Compound & Symmetry & Functional & Interband ε2 at 5 eV \\
\hline
Y34MgZr7InPt35 & P4mm & ML-r2SCAN & 10.4 \\